Predictions of a model fitted to DFT for materials that may not exist (not first-principles results)

1. monoclinic Be2NO3P (P21/m, No. 11), temperature: 300: ML-r2SCAN meta-GGA isotopically pure average lattice thermal conductivity at room temperature (r2SCAN, BTE) 49 W/(m K)
2. trigonal AlAu4Mg2Sn (P-3m1, No. 164): ML-r2SCAN meta-GGA ΔHf -0.42 eV per atom
3. triclinic MgP6S24Si3 (P1, No. 1): ML-r2SCAN+U (remark: without LO-TO splitting) highest Γ-point phonon frequency 670 cm-1
4. Ti3C2Cl2/monolayer α-In2Se3 (tetrahedral In down) junction: ML-r2SCAN+rVV10 unrelaxed work of separation W_sep 0.22 J/m²
5. amorphous Y61Al16Os14Mg9 oxide: ML-r2SCAN meta-GGA (remark: a learned potential made the glass) estimated band gap (tail states included) 3.08 eV
6. amorphous Cr83Fe11Si6 oxynitride with 25% N: ML-r2SCAN with HSE06's shift (remark: a learned potential made the glass; this method failed a lab check) estimated Tauc optical gap 3.36 eV
7. F-43m ZnSe(100) deposited on P4/nmm BiOF(001): ML-r2SCAN+rVV10 with HSE06 band edges valence band offset ΔEv (positive if lower in BiOF) 2.76 eV
8. ScIr on GaN(0001): ML-r2SCAN with HSE06 band edges (remark: this method failed a lab check) Schottky barrier to the conduction band 0.64 eV
9. ZrN(100)/monolayer GaSe junction: ML-r2SCAN+rVV10 with HSE06 band edges (remark: this method failed a lab check) Schottky barrier to the conduction band 0.47 eV
10. tetragonal AgAlMo4O14 (I4, No. 79): ML-r2SCAN meta-GGA ΔHf -2.06 eV per atom
11. trigonal CrNaO12RbSi6 (P31c, No. 159): ML-r2SCAN meta-GGA effective mass of electrons 3.7 m0
12. GaSi3N5 (Pm): ML-r2SCAN meta-GGA estimated electronic band gap 2.85 eV
13. Pnma CaZrO3(001) deposited on Amm2 La4O4Se3(100): ML-r2SCAN+rVV10 with HSE06 band edges valence band offset ΔEv (positive if lower in La4O4Se3) -1.97 eV
14. SrZr0.25Ti0.75O3/SrHfO3 on BaHf0.25Ti0.75O3(001): an ML model of a dielectric-dependent hybrid + spin-orbit coupling (remark: this method failed a lab check) conduction band offset ΔEc (positive if lower in SrZr0.25Ti0.75O3) 2.18 eV
15. monoclinic KNaO4Sb2 (C2, No. 5): ML-r2SCAN meta-GGA effective mass of electrons 0.76 m0
16. F solute in Cu at 800 K: ML-r2SCAN meta-GGA ΔG_seg at grain boundaries -0.90 eV
17. CsRbMgI4 (F-43m): ML-HSE06 hybrid DFT estimated electronic band gap 4.31 eV
18. AlGaN2(10-10) with a NiGa overlayer: ML-r2SCAN meta-GGA interface energy 1.62 J/m²
19. TiN(001) coating on BaF2(111): ML-r2SCAN+rVV10 with HSE06 band edges Schottky barrier to the conduction band 1.71 eV
20. amorphous Si55Sr20Ta15Ti10 oxynitride with 23% N: ML-r2SCAN meta-GGA (remark: a learned potential made the glass) formation energy E_f -2.57 eV per atom
21. (110)-oriented orthorhombic nickel chromate surface (Cmcm, No. 63), from the bulk band edges: ML-r2SCAN+U ionization potential (IP) 9.44 eV
22. P63/mmc PtSb(10-11) on Pm-3m ThTe(111), fit 3: ML-r2SCAN+rVV10 (remark: this method failed a lab check) W_sep 3.06 J/m²
23. P21/c LaTaO4(001) deposited on I-42d CuInSe2(101): ML-r2SCAN+rVV10 with HSE06 band edges valence band offset ΔEv (positive if lower in CuInSe2) -2.61 eV
24. a-ZrO2-SiO2-La2O3 (36.5 mol% SiO2 and 4.2 mol% La2O3, balance ZrO2): ML-r2SCAN+rVV10 (remark: a learned potential made the glass) modulus of elasticity in tension 102 GPa